# Values estimated by a neural network for real and hypothetical materials (not first-principles results)

formula & symmetry & theory & interband ε2 (1.5 eV) \\
\hline
Hf-Ga-Ni-Ru compound Hf$_{8}$Ga$_{2}$NiRu & I422 & ML-DFT-r2SCAN & 26.2 \\
Sr-Zn-In-La compound SrZnInLa$_{2}$ & C2/m & ML-r2SCAN+rVV10 & 24.6 \\